| Formula | Symmetry | Case | Method | Remark | Result |
|---|---|---|---|---|---|
| amorphous 52.5ZnO–35.8SiO₂–6.7In₂O₃–5Ga₂O₃ (mol%) | - | - | ML-r2SCAN meta-GGA | a learned potential made the glass | DC dielectric constant 9.6 |
| Cs₂ZnSi₄ | Fddd | vacant cesium site | ML-HSE06 hybrid DFT | further charges may be stable | (0/1+) thermodynamic transition level above the valence band edge 0.16 eV |
| Ra5SiO4Br6 | C2/c | (12-1) surface, from the bulk band edges | ML-HSE06 hybrid DFT | - | ionization energy 6.05 eV |
| 1L-GaS in contact with Tl(0001) | - | - | ML-r2SCAN+rVV10 with HSE06 band edges | this method failed a lab check | n-type Schottky barrier height 0.32 eV |